Properties predicted by machine learning (not first-principles results).

Calculations on the (010) surface of W4H3KN2O4 (C2/c) (from the bulk band edges) with ML-HSE06 yield an ionization potential of 3.4 eV.
Calculations on Cu(111) deposited on KBr(110) (rock salt type) with ML-r2SCAN+rVV10 with HSE06 band edges yield a Schottky barrier Φ_n of 2.3 eV.